| crystal | symmetry | method | remark | slope of ln(magnetic moment) vs. ln(volume) |
|---|---|---|---|---|
| SrCu(SeO3)2 | C2/c | ML-DFT-r2SCAN | - | 0.04 |
| GdCu3Cr4O12 | Im-3 | ML-r²SCAN+U | - | 0.43 |
| CoGa₂Al₃Hf₃ | Cm, no. 8 | ML-DFT-r2SCAN | - | 3.11 |
| Zn4Ru3O10 | I4/mmm | ML-DFT-r2SCAN | - | 0.38 |
| VNi₆O₈ | Fm-3m, no. 225 | ML-r²SCAN+U | - | 0.17 |
| In2Fe3Pd | P-1 | ML-DFT-r2SCAN | - | 0.53 |
| Sr2YCu2BiO7 | Ima2 | ML-DFT-r2SCAN | - | 0.29 |
| MoTaSr₂O₆ | Fm-3m, no. 225 | ML-r²SCAN+U | - | 0.31 |
| NbGdSr₂O₆ | Fm-3m, no. 225 | ML-DFT-r2SCAN | - | 0.05 |
| Re₂LaSrO₆ | I-42m, no. 121 | ML-r²SCAN+U | - | 0.94 |
| Pt₈Mn | I4/mmm, no. 139 | ML-DFT-r2SCAN | - | 0.60 |
| CrAl₇Mn₂La₆O | P4/mmm, no. 123 | ML-DFT-r2SCAN | - | 0.60 |
| ZrMnAu2 | C2/m | ML-DFT-r2SCAN | - | 0.41 |
| Nb₂Cu₃S₈ | P-3m1, no. 164 | ML-r²SCAN+rVV10 | - | 0.69 |
| Nb₅Cr₃B₁₀Mo₂ | P-4m2, no. 115 | ML-DFT-r2SCAN | - | 4.56 |
| In₁₆Y₈Gd₇Pr | F-43m, no. 216 | ML-DFT-r2SCAN | 4f moments left out | 0.05 |
| Rb2RuO3(OH)2 | P212121 | ML-DFT-r2SCAN | - | 0.05 |
| Sn₂MnOs₆ | P-62m, no. 189 | ML-DFT-r2SCAN | - | 1.75 |
| SnMnSr₂O₆ | P4/mmm, no. 123 | ML-r²SCAN+U | - | 0.56 |
| double perovskite IrNiSr₂O₆ | P2₁/c, no. 14 | ML-r²SCAN+U | - | 0.12 |
| Au₂Ni₁₀Cu₂Fe₈Zr | P2/m, no. 10 | ML-DFT-r2SCAN | - | 0.58 |
| Zn₃Au₄Cr | R-3m, no. 166 | ML-DFT-r2SCAN | - | 0.36 |
| VK₄F₆ | R-3c, no. 167 | ML-r²SCAN+U | - | -0.01 |
| SrNiSe2S | Amm2 | ML-DFT-r2SCAN | - | 0.85 |